Formula; Theory; Remark; n-type Schottky barrier [eV]
Ti2N/H-terminated diamond(001) Schottky junction; ML-r²SCAN with HSE06 band edges; this method failed a lab check; 4.73
WIr3/F-terminated diamond(110) Schottky junction; ML-r²SCAN with HSE06 band edges; this method failed a lab check; 1.17
Cr3B4/ZnO(000-1) Schottky junction; ML-r²SCAN with HSE06 band edges; this method failed a lab check; -0.17
NbB/InP(110) Schottky junction; ML-r²SCAN with HSE06 band edges; this method failed a lab check; 0.36